These calculated values have been blurred a little, so none is exact

[approximate hybrid DFT (HSE06)] ordered Hf0.5Zr0.5O2 (Pc, No. 7), C-vacancy pair (C(O)–V(O)), ordered mixed crystal (remark: the host may rearrange around C_O–v_O(+8); C_O–v_O(+8) may not be converged; the host may rearrange around C_O–v_O(+6); C_O–v_O(+6) may not be converged): trap level E_t − E_v (+8/+6) = 2.8 eV
[approximate hybrid DFT (HSE06)] monoclinic ZrO2, Ca-Sr pair (Ca(Zr)–Sr(Zr)) (remark: the host may rearrange around Ca_Zr–Sr_Zr(0); the host may rearrange around Ca_Zr(0); the host may rearrange around Sr_Zr(0)): E_bind (positive means attraction) for neutral pair from neutral constituents = 1.3 eV